Rough figures, taken from calculations and perturbed at random

Crystal & Space group & System & Method & Remark & Result \\
\hline
alpha-Al2O3 & - & calcium at the aluminum position paired with nitrogen at the oxygen position (CaAl–NO) & approximate DFT-HSE06 & the host may rearrange around Ca_Al–N_O(+2) & transition level below conduction band (+2/0) 6.28 eV \\
CaF2 (calcium fluoride) & Fm-3m & lanthanum at the calcium position paired with a missing calcium atom (LaCa–VCa) & approximate DFT-HSE06 & at or just beyond a band edge in HSE06 & transition level below conduction band (-1/-2) -0.31 eV \\